Within ML-PBEsol with spin–orbit coupling, LaMg5Ga2 (space group Immm) is found to have a resistivity at 300 K of 24.7 μΩ cm.